Estimates from a network trained on simulations for possibly hypothetical materials

Compound; Space group; Functional; DOS-weighted average phonon frequency ω_av [1/cm]
orthorhombic GaInS3; Cmc2_1, orthorhombic; ML-r²SCAN+rVV10; 211
Sr2BiNbO6; P-1; ML-r2SCAN meta-GGA; 274
rhombohedral Mg3N8NiTi4; R-3m, rhombohedral; ML-r2SCAN meta-GGA; 397
cubic GaNi2Zr; Fm-3m, cubic; ML-r2SCAN meta-GGA; 146